Machine-learning estimates (not calculations)

Calculations on Ba2BP2F (Pnma) with ML-DFT (r2SCAN) yield an elastic shear modulus of 18 GPa. With ML-HSE06, on the structure from r²SCAN+U, we obtain for ordered NaMg0.5Zn0.5F3 (P2_1/c) an optical dielectric constant of 2.0. Calculations on ScInMo2O6 (P4/mnc) with ML-DFT (r2SCAN) yield a heat of formation of -2.3 eV per atom. Calculations on a (110)-oriented Rb3KTiO4 surface (P2_1/c) (from the bulk band edges) with ML-hybrid DFT (HSE06) yield a valence band maximum below the vacuum level of 4.3 eV.